# Values estimated by a neural network for possibly hypothetical materials (not simulated directly)

With ML-DFT (r2SCAN), we obtain for SrSi on GaN(0001) an areal energy density of the interface of 1.0 J/m2.
With ML-DFT (r2SCAN), we obtain for MoRh3 on AlN(10-10) an areal energy density of the interface of 2.6 J/m2.